Throughout this document, values are a machine-learned model's estimates of what the named functional would produce, not calculations or measurements. Some random noise has been added.

We report the ML-predicted r2SCAN+rVV10 relaxed work of adhesion for the indium(101)/strontium molybdate(IV) (110) (cubic perovskite structure) stack with a sheet density of 7.2e14 C atoms per cm² between the layers (remark: this method has passed no lab check, and failed one on pairs that react) as 0.7 J m⁻².
The ML-predicted DFT-r2SCAN data give the segregation energy (minimum dopant energy over interface sites minus its energy within the semiconductor) for a single Ta interstitial at the YGe/silicon(110) interface (remark: an idealized interface) as about -2.55 eV.
Based on ML-predicted DFT-HSE06, the association energy (neutral defects, positive = bound) for the (Cl_Si–Cl_i) defect complex in diamond cubic silicon is estimated at about 2.51 eV.
With ML-predicted DFT-r2SCAN, the segregation energy (minimum dopant energy over interface sites minus its energy within the semiconductor) for an interstitial Ta atom sitting between the titanium film and the germanium(001) surface (remark: an idealized interface) is -4.07 eV.
Our ML-predicted DFT-HSE06 estimate of the incremental interstitial binding energy for an extra Ni atom between lattice sites bound to the Sn4V cluster in diamond cubic Si (remark: all defects neutral) is 1.1 eV.
The table lists the ML-predicted DFT-HSE06 E_bind (neutral defects, energy cost of separating the pair) for Zn_Sc–Zn_i in cubic scandium(III) oxide (Ia-3, cubic) as 5.50 eV.
The ML-predicted DFT-r2SCAN prediction for the interface segregation energy of a single Pt interstitial at the germanium(111) face beneath a layer of pentaniobium trisilicide (remark: an idealized interface) is -2.5 eV.
In this work, the total cluster binding energy for a vacancy decorated with three Sn and one Ga on adjacent substitutional sites in elemental silicon-I (remark: all defects neutral) at the ML-predicted DFT-HSE06 level is 4.0 eV.
In this work, the dopant segregation energy (positive if the dopant prefers the semiconductor interior to every interface site) for an interstitial Co atom at the interface that silicon(111) forms with zirconium (hcp) (remark: an idealized interface) at the ML-predicted DFT-r2SCAN level is -2.37 eV.
The ML-predicted DFT-r2SCAN result for the bulk-to-interface segregation energy of an extra Zn atom between lattice sites at the interface of Sc0.8Y0.2O1.5 on silicon(001) (remark: an idealized interface; a learned potential made the glass) is -1.0 eV.
Based on ML-predicted r2SCAN+rVV10, the relaxed interfacial work of separation for B-ended scandium diboride (11-21) (aluminium diboride structure) coated with tin(100), with B at 0.67 monolayer coverage at the boundary (remark: this method has passed no lab check, and failed one on pairs that react) is estimated at 1.4 J m⁻².
For a complex of an interstitial iron atom and nickel on a lattice site in germanium, we find the ML-predicted DFT-HSE06 E$_{b}$ for neutral defects (> 0 is attractive) to be 1.5 eV.
For the complex formed when an interstitial Co atom joins a monovacancy with four Mg substituted in its first shell in diamond cubic Si (Fd-3m, No. 227), the incremental binding energy (separate cluster and interstitial minus the combined complex, all neutral) expected from ML-predicted DFT-HSE06 is about 2.4 eV.
Here the work of separation for the interface between aluminum(001) and hafnium carbide (110) (rock salt structure) containing an amount of H equivalent to 0.42 ML (remark: not checked against measurements) is given by ML-predicted DFT-r2SCAN as 2.0 J m⁻².
With exchange and correlation described by ML-predicted DFT-r2SCAN, the dopant segregation energy (positive if the dopant prefers the semiconductor interior to every interface site) for an interstitial W atom where alumina meets silicon(001) (remark: an idealized interface; a learned potential made the glass) is 0.56 eV.
